rhodium (Rh) (Cmce), dilute Si dopant by ML-r2SCAN+rVV10 -> heat of solution from its element -1.60 eV
a-Sn-Y-Te (35 at.% Y and 12 at.% Te, balance Sn) by ML-r2SCAN+rVV10 (remark: a learned potential made the glass) -> density 5.98 g/cm³